# Estimates from a network trained on simulations (not simulated directly)

According to ML-DFT (r2SCAN), beta-NiC2O4 has a compression modulus of 77 GPa.
At the ML-r2SCAN+rVV10 level, NaPt2Te3 in P-3m1, #164 shows a compression modulus of 36 GPa.
At the ML-DFT (r2SCAN) level, FrSr2Ta3O10 in P4/mmm, #123 shows a compression modulus of 96 GPa.
At the ML-r2SCAN+rVV10 level, UH8Se6S6O6F2 in P-1, #2 shows a compression modulus of 18 GPa.
At the ML-DFT (r2SCAN) level, Sc9W4Fe in Fm-3m, #225 shows a compression modulus of 95 GPa.
At the ML-DFT (r2SCAN) level, La4Y4PSe10Cl in C2/c, #15 shows a compression modulus of 56 GPa.
According to ML-DFT (r2SCAN), VCr3C3N in P-6m2, #187 has a compression modulus of 360 GPa.
According to ML-DFT (r2SCAN), Cs3Sb2Br3Cl6 in P-3m1, #164 has a compression modulus of 12 GPa.
According to ML-r2SCAN+rVV10, BiLa4Te3 in Cmmm, #65 has a compression modulus of 58 GPa.
According to ML-r2SCAN+U, La2CoPtO6 in R-3, #148 has a compression modulus of 171 GPa.
According to ML-DFT (r2SCAN), Ba3RaSb2O9 in P-1, #2 has a compression modulus of 80 GPa.
At the ML-DFT (r2SCAN) level, AgNiO3 in Cmmm, #65 shows a compression modulus of 174 GPa.
According to ML-DFT-PBEsol, La9N56 in C2/m, #12 has a compression modulus of 42 GPa.
At the ML-DFT-PBEsol level, Rb3SrNb4(PO4)8 in C2/m, #12 shows a compression modulus of 44 GPa.
According to ML-DFT (r2SCAN), Sr2PdTiO5 in P2_1, #4 has a compression modulus of 106 GPa.
At the ML-r2SCAN+rVV10 level, ZnIn4Cu2Sn2Te4Se7 in C2/m, #12 shows a compression modulus of 38 GPa.